According to ML-r2SCAN+rVV10, the (001) surface plane of Zr₄TiC₄ (I4/m) has a surface energy σ of 1.9 J m-2.
At the ML-HSE level, a Ge substitutional on Ba (Ge_Ba) in SnBaNa₂S₄ (I-42m) (remark: further charges may be stable) shows an acceptor ionization energy (0/1−) of 2.7 eV.
At the ML-r²SCAN level, Cu₆Fe₆ZnAlGe₂ (Cmcm) shows a free-carrier plasma frequency of 4.1 eV.
At the ML-r2SCAN+rVV10 level, a neutral O vacancy (V_O) in CaMo₂O₁₁Se₂ (P-1) (O-rich chemical potentials) shows a formation energy E_f of 2.3 eV.
At the ML-HSE06 + spin-orbit coupling level, a CdS₀.₃₁₂₅Se₀.₆₈₇₅/InAs₀.₂₅P₀.₇₅ heterostructure, strained to InP (001) (remark: this method failed a lab check) shows a ΔE_c (InAs₀.₂₅P₀.₇₅ relative to CdS₀.₃₁₂₅Se₀.₆₈₇₅) of 0.2 eV.
At the ML-r²SCAN level, amorphous SiO2/HfO2 with an oxide layer of 75% Ti and 25% Rb (remark: a learned potential made the glass; this method failed a lab check; the HfO2 is largely crystalline) shows a Vth change of -0.69 V.
At the ML-r2SCAN+rVV10 with HSE06 band edges level, monolayer SnS2 on Co(10-10) (remark: this method failed a lab check) shows an electron barrier height of 0.7 eV.
According to ML-r²SCAN, U₃Rb₂O₉ (P-3m1) has a shear modulus of elasticity of 69 GPa.
At the ML-r²SCAN level, a neutral O vacancy in Hf11Nb5O16 (P-6m2) (O-rich) shows a formation energy E_f of 5.1 eV.
At the ML-r²SCAN level, the (10-10) surface plane of Ti₃AsPd₃ (P6₃/m) shows a surface energy σ of 1.5 J m-2.
At the ML-r²SCAN level, Ca3Pd4As10P4 (P21/c) shows a predicted band gap E_g of 0.4 eV.
At the ML-PBEsol + spin-orbit coupling level, BaLa2Ni3 (P-3m1) shows an intrinsic resistivity at 300 K of 62 micro-ohm cm.